compound; symmetry; theory; result
cubic Li4B3Ge3O12Cl; P-43n; ML-r²SCAN; phonon contribution to the Helmholtz free energy (T = 600 K) 5 meV per atom
rhombohedral Ti3CrS; R3m; ML-PBEsol; DOS(EF) 0.87 per eV per atom
Mn2VSbPd7Pt6; Cmmm; ML-r²SCAN; interband ε2 at 2 eV 27.2
orthorhombic Sc2RhPt2Cd; Ibam; ML-r²SCAN; L* value 78.9
monoclinic Th5TaO6; C2/m; ML-r²SCAN; Young's modulus E 194 GPa
orthorhombic Ba5GeSb2; Pnma; ML-HSE06; predicted band-gap energy (incl. SOC) 0.79 eV
monoclinic CaMg7Sn4S12; C2; ML-r2SCAN+rVV10 shifted to the HSE06 gap; α_dir(589 nm) 1.1 per μm
BiScO4; Cmmm; ML-HSE06; birefringence δ 0.267
Sc3Ga6Sn3Ir4W2; Cmcm; ML-r²SCAN; absorptive part ε2 of the interband dielectric function averaged from 800 to 2500 nm 28.3
monoclinic ScZnIrPt; Pm; ML-r²SCAN; interband ε2 at 1.5 eV 32.4
triclinic C13H10ClBrO3S; P-1; ML-r2SCAN+rVV10; cohesive energy 4.94 eV per atom
InGaTeO2; Cmc21; ML-r2SCAN+rVV10 shifted to the HSE06 gap; direct absorption onset at α = 10 μm⁻¹ 2.90 eV